Q: What does ML-DFT-HSE06 give for Rb2NaFeF6 in Fm-3m?
A: The ε_∞ is 2.15.

Q: What does ML-DFT-r2SCAN give for Na2InBS4 in P6_3mc, hexagonal?
A: The ε_∞ is 4.60.